Estimated by a model fitted to DFT

hexagonal InN(11-20) with a trigonal CaMg<sub>2</sub>As<sub>2</sub>(10-11) overlayer
functional: surrogate r2SCAN+rVV10
work of separation: 1.45 J/m²

cubic HfRu(100) with an orthorhombic YGe<sub>3</sub>(010) overlayer
functional: surrogate r2SCAN+rVV10
work of separation: 4.41 J/m²

rhombohedral GeSb<sub>2</sub>Te<sub>4</sub>(0001) with an oP<sub>10</sub>-CrB<sub>4</sub>(001) overlayer
functional: surrogate r2SCAN+rVV10
remark: this method failed a lab check: work of separation
work of separation: 0.99 J/m²

half-Heusler NbFeSb(100) with a tetragonal WO<sub>3</sub>(001) overlayer
functional: surrogate r2SCAN+rVV10
work of separation: 1.3 J/m²

β-W(111) with a fcc Co(110) overlayer
functional: surrogate r2SCAN+rVV10
work of separation: 5.58 J/m²

tetragonal ZnSiAs<sub>2</sub>(110) with an antifluorite Be<sub>2</sub>C(111) overlayer
functional: surrogate r2SCAN+rVV10
work of separation: 0.54 J/m²

I4/mmm HfH2(101) on I4/mmm MoSi2(001)
functional: surrogate r2SCAN+rVV10
work of separation: 2.6 J/m²

P-62m TaN(10-10) on P42/ncm AuBr(001)
functional: surrogate r2SCAN+rVV10
remark: this method failed a lab check: work of separation
work of separation: 1.39 J/m²

R-3c AlF3(10-14) on P212121 Ag2GeO3(001)
functional: surrogate r2SCAN+rVV10
work of separation: 1.55 J/m²

trigonal BaMg<sub>2</sub>P<sub>2</sub>(0001) with a monoclinic In<sub>2</sub>Ge<sub>2</sub>O<sub>7</sub>(010) overlayer
functional: surrogate r2SCAN+rVV10
work of separation: 1.94 J/m²

Cu(001) bonded to Si-ended Ti<sub>3</sub>SiC<sub>2</sub>(0001)
functional: surrogate r2SCAN+rVV10
remark: this method has passed no lab check, and failed one on pairs that react
work of separation: 3.35 J/m²

Al(001) on LaB6(111) (calcium hexaboride structure)
functional: surrogate r2SCAN+rVV10
remark: this method has passed no lab check, and failed one on pairs that react
work of separation: 1.43 J/m²

tetragonal SrMoO<sub>4</sub>(001) with a cubic NdSe(100) overlayer
functional: surrogate r2SCAN+rVV10
remark: this method failed a lab check: work of separation
work of separation: 0.9 J/m²

zircon-type HfSiO<sub>4</sub>(101) with a cubic Rb<sub>2</sub>Se(110) overlayer
functional: surrogate r2SCAN+rVV10
work of separation: 1.13 J/m²

C15 YNi<sub>2</sub>(110) with a body-centered tetragonal In(001) overlayer
functional: surrogate r2SCAN+rVV10
work of separation: 2.64 J/m²

cubic CsH(110) with an orthorhombic Fe<sub>3</sub>Al<sub>2</sub>Si<sub>4</sub>(010) overlayer
functional: surrogate r2SCAN+rVV10
remark: this method failed a lab check: work of separation
work of separation: 1 J/m²